Neural-network predictions (not first-principles results):

We ran ML-DFT (r2SCAN) on the LaNi3/CdS (000-1) interface and found that its interfacial energy is -1.9 J/m².
We ran ML-DFT (r2SCAN) on the ScZn12/InP (100) interface and found that its interfacial energy is 0.5 J/m².
We ran ML-DFT (r2SCAN) on the MgRh/Si (100) interface and found that its interfacial energy is -0.8 J/m².
We ran ML-DFT (r2SCAN) on the LaPt2/BeTe (001) interface and found that its interfacial energy is -0.1 J/m².
When the Rh3Se8/GaN (000-1) interface is calculated with ML-DFT (r2SCAN), the interfacial energy is 1.6 J/m².
When the VPd2/In2AsP (110) interface is calculated with ML-DFT (r2SCAN), the interfacial energy is 0.1 J/m².
When the ZrRh3/GaP (100) interface is calculated with ML-DFT (r2SCAN), the interfacial energy is -0.2 J/m².
We ran ML-DFT (r2SCAN) on Sc2Pt on GaSb(001) and found that its interfacial energy is 0.0 J/m².
When the PtBi2/ZnS (001) interface is calculated with ML-DFT (r2SCAN), the interfacial energy is 0.9 J/m².
We ran ML-DFT (r2SCAN) on the TiNi3/BeTe (001) interface and found that its interfacial energy is 1.4 J/m².
We ran ML-DFT (r2SCAN) on the MoNi3/In2AsP (110) interface and found that its interfacial energy is 0.6 J/m².
We ran ML-DFT (r2SCAN) on the Ti3SiC2/InAs (110) interface and found that its interfacial energy is -0.7 J/m².
We ran ML-DFT (r2SCAN) on the Pt2Te3/GaN (000-1) interface and found that its interfacial energy is 1.6 J/m².
When HfIr3 on AlP(001) is calculated with ML-DFT (r2SCAN), the interfacial energy is 0.7 J/m².
We ran ML-DFT (r2SCAN) on the Bi/GaN (0001) interface and found that its interfacial energy is 1.4 J/m².
We ran ML-DFT (r2SCAN) on the HfC/ZnO (000-1) interface and found that its interfacial energy is -3.6 J/m².